Predictions of a model fitted to DFT for materials that may not exist:

Formula & Symmetry & System & Functional & Defect formation energy [eV] \\
\hline
tetragonal CuFeLaC & P4/nmm & neutral carbon monovacancy, C-rich & ML-r²SCAN & 1.73 \\
Sr2TbNbO6 & P21/c & neutral Nb vacancy, Nb-rich & ML-r²SCAN & 16.49 \\
orthorhombic Ga3Cu4Dy2 & Cmce & neutral gallium monovacancy, Ga-rich & ML-r²SCAN & 1.75 \\
tetragonal InCa2SrN & P4/mmm & neutral nitrogen monovacancy, N-rich & ML-r²SCAN & 2.06 \\
rhombohedral Rh4Mg3Sb & R-3m & neutral antimony monovacancy, Sb-rich & ML-r²SCAN & 4.17 \\
orthorhombic Hf2CoO5 & Cmc2_1 & neutral cobalt monovacancy, Co-rich & ML-r2SCAN+U & 3.89 \\
Li2ZnTiO4 & Pc & neutral O vacancy, O-rich & ML-HSE & 5.28 \\
Nb12In3Sn & Pmmm & neutral Nb vacancy, Nb-rich & ML-GGA-PBEsol & 1.75 \\